| Crystal | Method | Remark | Electron barrier from the first layer into the second [eV] |
|---|---|---|---|
| Cd0.5Mg0.5Se0.75Te0.25/InAs on Hg0.5Mg0.5Se(001) | ML-HSE06 with spin–orbit coupling | this method failed a lab check | -0.83 |
| interface of Cd$_{0.3125}$Mg$_{0.6875}$S with GaAs$_{0.8125}$Sb$_{0.1875}$ (substrate: GaAs(110)) | ML-HSE06 with spin–orbit coupling | this method failed a lab check | -0.06 |
| interface of Hg$_{0.1875}$Cd$_{0.8125}$S$_{0.0625}$Te$_{0.9375}$ with Hg$_{0.625}$Zn$_{0.3125}$Cd$_{0.0625}$Te (substrate: Hg$_{0.1875}$Mg$_{0.8125}$Te(001)) | ML-HSE06 with spin–orbit coupling | this method failed a lab check | -0.30 |
| interface of GaAs$_{0.5}$Sb$_{0.5}$ with In$_{0.75}$Al$_{0.25}$P (substrate: GaSb(110)) | ML-HSE06 with spin–orbit coupling | this method failed a lab check | 0.19 |